Approximate values: calculated results with some random noise added.

The entry for the Ru5Si3(110)/InGaSb2(100) [zincblende (110)] interface (remark: this method failed a lab check: a barrier's change between two metals on one substrate) records the approximate r2SCAN+rVV10 with HSE06 band edges p-type barrier height as -0.23 eV.
Q: What is the approximate r2SCAN+rVV10 with HSE06 band edges p-type barrier height for the PtCoO2(0001)/ferroelectric orthorhombic HfO2(210) interface (remark: this method failed a lab check: a barrier's change between two metals on one substrate)? A: about 3.75 eV.
The approximate r2SCAN+rVV10 with HSE06 band edges value of the p-type barrier height for P63/mmc Er(10-10) on Fd-3m Si(100) (remark: this method failed a lab check: a barrier's change between two metals on one substrate; 4f levels left out) is 1.40 eV.
For the CdTe(110)/NiB interface (remark: this method failed its lab check), we find the approximate r2SCAN with HSE06 band edges p-type barrier height to be 1.1 eV.
For the p-type barrier height of LuSi on O-terminated diamond(001) (remark: this method failed its lab check), approximate r2SCAN with HSE06 band edges yields 1.17 eV.
For reference, the approximate r2SCAN with HSE06 band edges p-type barrier height for the Si(110)/TaSi2 interface, with Ga segregated at the interface (remark: this method failed its lab check) is about 1.0 eV.
Next is the NiAl(110)/Tl2PtCl6(110) interface (remark: this method failed a lab check: a barrier's change between two metals on one substrate), where approximate r2SCAN+rVV10 with HSE06 band edges puts the p-type barrier height at about 1.84 eV.
For the p-type barrier height of the 1T'-MoTe2(001)/Ag3PS4(110) interface (remark: this method failed a lab check: a barrier's change between two metals on one substrate), approximate r2SCAN+rVV10 with HSE06 band edges yields 0.79 eV.
The table lists the approximate r2SCAN with hybrid band edges valence-edge offset (barrier for holes from the semiconductor into the insulator) for an a-GaNdO3/4H-SiC gate stack (remark: a learned potential made the glass; 4f levels left out) as about 2.16 eV.
Note that the approximate r2SCAN with HSE06 band edges p-type barrier height for Ga on ZnS(110) (remark: this method failed a lab check: a barrier's change between two contacts on one III–V crystal; this method failed a lab check: a barrier's change between two nitrides or other such compounds on Si or Ge) is about 2.07 eV.
